# Neural-network predictions for possibly hypothetical materials (not first-principles results)

Au3Sb2Se2 [C2/m]
functional: ML-r²SCAN
plasma frequency: 3.81 eV

Au₅PSr₆ [#71]
functional: ML-r²SCAN
plasma frequency: 3.18 eV

Ag₂HfTi₂ [#139]
functional: ML-r²SCAN
plasma frequency: 3.35 eV

BaMgMnN2 [P4/nmm]
functional: ML-r²SCAN
plasma frequency: 1.65 eV

Ir₂La₂Zr₇ [#44]
functional: ML-r²SCAN
plasma frequency: 2.41 eV

Au₆In₂Sn [#12]
functional: ML-r²SCAN
plasma frequency: 6.33 eV

RhTeTi [#129]
functional: ML-r²SCAN
plasma frequency: 2.80 eV

WCoNi2 [Cmcm]
functional: ML-r²SCAN
plasma frequency: 2.64 eV

Au₂NbTi₂ [#65]
functional: ML-r²SCAN
plasma frequency: 4.06 eV

GaGeNbTa [#164]
functional: ML-r²SCAN
plasma frequency: 3.83 eV

Co₇IrRh₂Sc₃Zn₁₂ [#139]
functional: ML-r²SCAN
plasma frequency: 2.80 eV

Cu₃Ni [#221]
functional: ML-r²SCAN
plasma frequency: 6.26 eV

Pd2V2Mn [I4/mmm]
functional: ML-r²SCAN
plasma frequency: 3.58 eV

In₄SrY₃ [#123]
functional: ML-r²SCAN
plasma frequency: 3.72 eV

Ni₃RuY₂ [#37]
functional: ML-r²SCAN
plasma frequency: 2.72 eV

CoNi₂Ta [#123]
functional: ML-r²SCAN
plasma frequency: 2.70 eV

CaZn₂ [#194]
functional: ML-r²SCAN
plasma frequency: 4.51 eV

Ir₃LaSn₂ [#191]
functional: ML-r²SCAN
plasma frequency: 4.93 eV

Ti2RuGe [P4/mmm]
functional: ML-r²SCAN
plasma frequency: 3.88 eV

CuPdPtRu [#216]
functional: ML-r²SCAN
plasma frequency: 4.99 eV

BaMgIn [Pnma]
functional: ML-r²SCAN
plasma frequency: 2.51 eV

STl [#186]
functional: ML-r²SCAN
plasma frequency: 2.29 eV

Pt₈SnZn₂ [#12]
functional: ML-r²SCAN
plasma frequency: 3.60 eV

MgO₅Ru₂ [#12]
functional: ML-r²SCAN
plasma frequency: 1.51 eV